At the ML-r²SCAN+rVV10 level, the hafnium tin oxide HfSn2O6 [P2_1/c] shows a vib. free energy (298 K) of 45 meV/atom. At the ML-r²SCAN+rVV10 level, Sr3Ca3As4P2 [P-62m] shows a vib. free energy (298 K) of -26 meV/atom. At the ML-r²SCAN+rVV10 level, the rhodium titanium sulfide RhTi2S4 [C2/m] shows a vib. free energy (298 K) of 9 meV/atom. According to ML-DFT-r2SCAN, Sc5Al2C3 [R-3m] has a vib. free energy (298 K) of 29 meV/atom. At the ML-r²SCAN+rVV10 level, Gd5Po2Bi3Au5 [P2/c] shows a vib. free energy (298 K) of -75 meV/atom. At the ML-r²SCAN+rVV10 level, Sr4P2O [I4/mmm] shows a vib. free energy (298 K) of -31 meV/atom. At the ML-DFT-r2SCAN level, ordered Sr1.5Ca0.5Bi [Cm] shows a vib. free energy (298 K) of -72 meV/atom. At the ML-DFT-r2SCAN level, Sr4HgSn2 intermetallic [R-3m] shows a vib. free energy (298 K) of -78 meV/atom. According to ML-r²SCAN+rVV10, the barium calcium bismuth carbide Ba3Ca3Bi2C2 [P6_3/mmc] has a vib. free energy (298 K) of -41 meV/atom. According to ML-r²SCAN+U, the barium chromium oxide BaCr2O4 [Pmmn] has a vib. free energy (298 K) of 42 meV/atom. At the ML-r²SCAN+U level, the copper chromium titanium oxide CuCr2TiO6 [R3] shows a vib. free energy (298 K) of 51 meV/atom. According to ML-r²SCAN+rVV10, ordered InTe0.5Se2.5 [P1] has a vib. free energy (298 K) of -53 meV/atom.